ML-r²SCAN gives a Vac_{N}^0 center in hexagonal LiB4CN3 (space group P63/mmc) (N-rich) an E_f of 7.2 eV.

ML-r2SCAN+rVV10 predicts that amorphous Ta-Al-O (cation ratio Ta:Al = 56:44) (remark: a learned potential made the glass) has a modulus of elasticity of 105 GPa.

ML-r²SCAN gives the (110) facet of orthorhombic Hf3Zr3In2 (space group Pmmm) a work function of 3.8 eV.

an ML model of the study of adsorption in HSE06 (starting from r2SCAN's structures) predicts that the (100) facet of tetragonal Sr4Y2Zn3Ge2 (space group I4/mmm) has a ΔE_H* (HSE06) of -0.9 eV.